Machine-learning estimates (not simulated directly).

Calculations on GaSbO$_{3}$ in R$\bar{3}$ with ML-r2SCAN yield an ε$_{elec}$ from r2SCAN of 3.90.